HoIn6Ru24S4 (space group Pc, #7); ML-DFT-r2SCAN (remark: 4f levels left out); estimated energy band gap 0.0 eV
CoNi3Ge6Ir8Pt2Rh4 (space group P4/mmm); ML-DFT-r2SCAN; estimated energy band gap 0.0 eV
CuPdF4 (space group I-42m, #121); ML-r²SCAN+rVV10; estimated energy band gap 0.9 eV
Ca5Zn6 (space group Cmmm); ML-DFT-r2SCAN; estimated energy band gap 0.0 eV
Rb4Y3Zr10Ga4C5N8 (space group Pmmn, #59); ML-DFT-r2SCAN; estimated energy band gap 0.0 eV
Sr3IF5 (space group Cmmm); ML-r²SCAN+rVV10; estimated energy band gap 4.7 eV
MnCr3B4Pd2 (space group Amm2, #38); ML-DFT-r2SCAN; estimated energy band gap 0.0 eV
MnCoAl5 (space group P4/mmm, #123); ML-DFT-r2SCAN; estimated energy band gap 0.0 eV